# Learned estimates of DFT results for materials that may not exist (not first-principles results)

Within ML-r2SCAN+rVV10 with HSE06 band edges, the cubic CsCl(110)/tetragonal AgAlS2(110) heterointerface is found to have a valence band offset E_v(CsCl) − E_v(AgAlS2) of -1.70 eV.
Li1 S2 Y1 (space group R-3m) was studied in ML-r2SCAN+rVV10, where its electron effective mass equals 0.51 m_e.